Estimates for ideal, clean interfaces

When the W(110)/SrVO3(110) (cubic perovskite structure) interface is calculated with ML-estimated r2SCAN+rVV10 (remark: this method has passed no lab check, and failed one on pairs that react), the ideal work of separation is 2.29 J/m^2. We ran ML-estimated r2SCAN+rVV10 on I4/mmm TiAl3(001) covered by I4/mcm CoSn2(110) and found that its ideal work of separation is 2.46 J/m^2. When P6/mmm HfB2(10-11) covered by Pm-3m HfRu(100) is calculated with ML-estimated r2SCAN+rVV10, the ideal work of separation is 4.55 J/m^2. When P2_1/c Sr2B2O5(001) covered by Fd-3m HfW2(110) is calculated with ML-estimated r2SCAN+rVV10 (remark: this method failed a lab check: work of separation), the ideal work of separation is 1.82 J/m^2.